Compound; Symmetry; Method; States at Fermi level with spin-orbit coupling [per eV per atom]
AuMnLa2S; P4/mmm, tetragonal; ML-r2SCAN; 0.639